Estimates for ideal, clean interfaces

formula  method  remark  work of separation (WoS) [J/m^2]
P-6m2 NbN(10-10) on Fm-3m K2SiF6(111)  ML-r2SCAN+rVV10  this method failed a lab check: work of separation  0.31
P213 RuSi (100) deposited on Ibam Ba2ZnAs2 (010)  ML-r2SCAN+rVV10  -  1.81
P63/mmc Ti2AlN(10-10) on R-3m Bi(0001)  ML-r2SCAN+rVV10  -  1.13
I4/mmm SrGa4 (112) deposited on C2/m TiO (20-1)  ML-r2SCAN+rVV10  -  1.53
Pm-3m Ni3Ge (111) deposited on Cmcm SrSn (010)  ML-r2SCAN+rVV10  -  1.67
P63/mmc Ti3Al (10-10) deposited on I4/mmm Pt2Si (101)  ML-r2SCAN+rVV10  -  3.94
Fd-3m LuRh2 (100) deposited on R-3m Sr3P2O8 (01-15)  ML-r2SCAN+rVV10  this method failed a lab check: work of separation  1.44
P6/mmm YCu5 (10-10) deposited on P63/mmc Ti2GaN (0001)  ML-r2SCAN+rVV10  -  3.66